Surrogate-model predictions

Na2S (111) [Fm-3m]/CaTiO3 (010) [Pnma] stack by surrogate r2SCAN+rVV10 => interfacial work of separation 0.96 J/m²
Hf (10-11) [P6_3/mmc]/ZnSe (100) [F-43m] stack by surrogate r2SCAN+rVV10 (remark: this method failed a lab check: work of separation) => interfacial work of separation 2.34 J/m²
YSi2 (101) [I4_1/amd]/TiSi2 (111) [Fddd] stack by surrogate r2SCAN+rVV10 => interfacial work of separation 2.03 J/m²
Pd5B2 (100) [C2/c]/Al (110) [Fm-3m] stack by surrogate r2SCAN+rVV10 => interfacial work of separation 3.88 J/m²
Pm-3m HfIr3(100) on Pa-3 MgSe2(100) by surrogate r2SCAN+rVV10 (remark: this method failed a lab check: work of separation) => interfacial work of separation 2.91 J/m²
Cu3TaTe4 (110) [P-43m]/BaTiO3 (100) [P4mm] stack by surrogate r2SCAN+rVV10 => interfacial work of separation 0.49 J/m²
RhTe (10-10) [P6_3/mmc]/CdS (100) [F-43m] stack by surrogate r2SCAN+rVV10 (remark: this method failed a lab check: work of separation) => interfacial work of separation 0.97 J/m²
WB (001) [I4_1/amd]/Ag3Sn (021) [Pmmn] stack by surrogate r2SCAN+rVV10 => interfacial work of separation 2.04 J/m²
Ga4GeO8 (20-1) [C2/m]/KNdTe2 (0001) [R-3m] stack by surrogate r2SCAN+rVV10 => interfacial work of separation 0.55 J/m²
Tm (0001) [P6_3/mmc]/TiGe2 (010) [Fddd] stack by surrogate r2SCAN+rVV10 => interfacial work of separation 2.91 J/m²
Pnma NiSi(111) on Fd-3m LaMg2(100) by surrogate r2SCAN+rVV10 => interfacial work of separation 2.75 J/m²
NbGa3 (112) [I4/mmm]/Cu (111) [Fm-3m] stack by surrogate r2SCAN+rVV10 => interfacial work of separation 2.96 J/m²
CrB4 (101) [Pnnm]/LuIr2 (110) [Fd-3m] stack by surrogate r2SCAN+rVV10 => interfacial work of separation 3.87 J/m²
Ru2Si (010) [Pnma]/Ag2BaSnS4 (100) [I222] stack by surrogate r2SCAN+rVV10 (remark: this method failed a lab check: work of separation) => interfacial work of separation 1.94 J/m²
Ta2Ni (110) [I4/mcm]/GeS (100) [Pnma] stack by surrogate r2SCAN+rVV10 (remark: this method failed a lab check: work of separation) => interfacial work of separation 3.28 J/m²
GdScO3 (001) [Pnma]/Na2PtO2 (001) [Immm] stack by surrogate r2SCAN+rVV10 => interfacial work of separation 1.07 J/m²
Pt2Ge (10-10) [P-62m]/ZrO2 (110) [Pca2_1] stack by surrogate r2SCAN+rVV10 (remark: this method failed a lab check: work of separation) => interfacial work of separation 1.38 J/m²
RuO2 (110) [P4_2/mnm]/KLaS2 (0001) [R-3m] stack by surrogate r2SCAN+rVV10 (remark: this method failed a lab check: work of separation) => interfacial work of separation 0.53 J/m²
ThP (100) [Fm-3m]/InF3 (11-20) [R-3c] stack by surrogate r2SCAN+rVV10 (remark: this method failed a lab check: work of separation) => interfacial work of separation 2.11 J/m²
HfW2 (100) [Fd-3m]/Ar (111) [Fm-3m] stack by surrogate r2SCAN+rVV10 (remark: this method failed a lab check: work of separation) => interfacial work of separation 0.28 J/m²
Pm-3n W(111) on P63/mmc Pm(0001) by surrogate r2SCAN+rVV10 => interfacial work of separation 3.78 J/m²
Cd (0001)/Ti-terminated Mn5Si3-structured Ti5Si3 (10−11) by surrogate r2SCAN+rVV10 (remark: this method has passed no lab check, and failed one on pairs that react) => interfacial work of separation 2.12 J/m²
Pm-3m YB6(110) on Imma MgB7(010) by surrogate r2SCAN+rVV10 (remark: this method failed a lab check: work of separation) => interfacial work of separation 3.04 J/m²
Fm-3m PtSn2(110) on P-62m Pt2Ge(10-11) by surrogate r2SCAN+rVV10 => interfacial work of separation 2.23 J/m²